Surrogate-model predictions for known or invented materials (not first-principles results).

[ML-r²SCAN] Sc2HfN3 in I4/mmm, (100) surface: r2SCAN-calculated adsorption energy E_ads for CO = -0.96 eV
[an ML model of the study of adsorption in HSE06+D4 (starting from r2SCAN's structures)] NbWB2 in Amm2, (001) surface: ΔE_ads of H (HSE06-D4) = -0.95 eV
[ML-RPBE] Pd11Ag8Zn3 in R-3m, (01-12) slab: C adsorption energy (RPBE) = 2.98 eV
[an ML model of the study of adsorption in HSE06+D4 (starting from r2SCAN+rVV10's structures)] TaCu2GeRh in P4/nmm, (001) surface: ΔE_ads of S (HSE06-D4) = -1.68 eV